- AgMg (110) bonded to WB (112): ML-r2SCAN+rVV10 (remark: this method failed a lab check) work of separation 2.45 J/m^2